## In0.0625Al0.4375Ga0.5P/Si heterostructure on a (001) AlAs0.5P0.5 substrate
ML-HSE06 + SOC results
remark: this method failed a lab check
hole barrier from the first layer into the second: -0.43 eV

## Ga0.9375In0.0625P/Ga0.375In0.625As heterostructure on a (001) GaSb substrate
ML-HSE06 + SOC results
remark: this method failed a lab check
hole barrier from the first layer into the second: 0.02 eV

## GaAs/In0.5Ga0.5As0.5P0.5 on GaP(001)
ML-HSE06 + SOC results
remark: this method failed a lab check
hole barrier from the first layer into the second: 0.12 eV

## Ge0.625Si0.375/Ge0.125Si0.875 heterostructure on a (001) Si0.3125Ge0.6875 substrate
ML-HSE06 + SOC results
remark: this method failed a lab check
hole barrier from the first layer into the second: 0.26 eV

## Ga0.5In0.5As/Mg0.4375Zn0.5625Se heterostructure on a (001) InP substrate
ML-HSE06 + SOC results
remark: this method failed a lab check
hole barrier from the first layer into the second: 1.21 eV

## In0.25Ga0.75As0.4375P0.5625/Ga0.625In0.375P heterostructure on a (001) In0.1875Al0.8125Sb substrate
ML-HSE06 + SOC results
remark: this method failed a lab check
hole barrier from the first layer into the second: 0.13 eV

## Ga0.75Al0.25N/Al0.75In0.25N heterostructure on a (10−10) GaN substrate
ML-HSE06 + SOC results
remark: this method failed a lab check
hole barrier from the first layer into the second: 0.05 eV

## Ga0.75In0.25As/Al0.5625In0.4375As heterostructure on a (001) AlAs0.25Sb0.75 substrate
ML-HSE06 + SOC results
remark: this method failed a lab check
hole barrier from the first layer into the second: 0.38 eV

## Al0.8125Ga0.1875P/In0.3125Al0.5Ga0.1875As0.25P0.75 on In0.125Ga0.875As(001)
ML-HSE06 + SOC results
remark: this method failed a lab check
hole barrier from the first layer into the second: -0.16 eV

## Cd0.6875Zn0.3125Se/GaP0.1875As0.8125 heterostructure on a (001) GaAs substrate
ML-HSE06 + SOC results
remark: this method failed a lab check
hole barrier from the first layer into the second: -0.61 eV

## InP0.875As0.125/Al0.3125Ga0.6875As0.25Sb0.75 heterostructure on a (001) InP substrate
ML-HSE06 + SOC results
remark: this method failed a lab check
hole barrier from the first layer into the second: -0.87 eV

## In0.3125Ga0.6875As0.75Sb0.25/Al0.25In0.75P heterostructure on a (001) GaP substrate
ML-HSE06 + SOC results
remark: this method failed a lab check
hole barrier from the first layer into the second: 1.08 eV

## Hg0.5Zn0.3125Mg0.1875S/InAs heterostructure on a (001) GaSb substrate
ML-HSE06 + SOC results
remark: this method failed a lab check
hole barrier from the first layer into the second: -0.73 eV

## Ga0.1875Al0.8125As/In0.125Al0.4375Ga0.4375P heterostructure on a (001) GaAs0.5625P0.4375 substrate
ML-HSE06 + SOC results
remark: this method failed a lab check
hole barrier from the first layer into the second: 0.33 eV

## Al0.3125Ga0.6875As0.6875P0.3125/Al0.875Ga0.125As0.8125P0.1875 heterostructure on a (110) Ge substrate
ML-HSE06 + SOC results
remark: this method failed a lab check
hole barrier from the first layer into the second: 0.30 eV

## Al0.5Ga0.5As/In0.8125Al0.1875P on GaAs(110)
ML-HSE06 + SOC results
remark: this method failed a lab check
hole barrier from the first layer into the second: 0.13 eV

## Al0.875In0.125N/In0.125Al0.5625Ga0.3125N heterostructure on a (0001) AlN substrate
ML-HSE06 + SOC results
remark: this method failed a lab check
hole barrier from the first layer into the second: -0.29 eV

## In0.375Ga0.625As0.75P0.25/Cd0.3125Mg0.6875S on Si0.5Ge0.5(001)
ML-HSE06 + SOC results
remark: this method failed a lab check
hole barrier from the first layer into the second: 2.12 eV

## GaSb/GaSb0.4375As0.5625 heterostructure on a (001) In0.25Al0.75Sb substrate
ML-HSE06 + SOC results
remark: this method failed a lab check
hole barrier from the first layer into the second: 0.04 eV

## Ga0.375Al0.625P/AlP heterostructure on a (001) GaP substrate
ML-HSE06 + SOC results
remark: this method failed a lab check
hole barrier from the first layer into the second: 0.23 eV

## Ga0.75Al0.25P/Al0.6875Ga0.3125As0.4375P0.5625 heterostructure on a (001) Si0.0625Ge0.9375 substrate
ML-HSE06 + SOC results
remark: this method failed a lab check
hole barrier from the first layer into the second: 0.13 eV

## Ga0.875Al0.125N/In0.0625Al0.3125Ga0.625N heterostructure on a (0001) GaN substrate
ML-HSE06 + SOC results
remark: this method failed a lab check
hole barrier from the first layer into the second: 0.04 eV

## Hg0.25Zn0.75Se0.9375Te0.0625/MgSe0.8125S0.1875 heterostructure on a (001) AlP substrate
ML-HSE06 + SOC results
remark: this method failed a lab check
hole barrier from the first layer into the second: 1.21 eV

## In0.5Ga0.5As0.9375Sb0.0625/CdS on InP(001)
ML-HSE06 + SOC results
remark: this method failed a lab check
hole barrier from the first layer into the second: 1.44 eV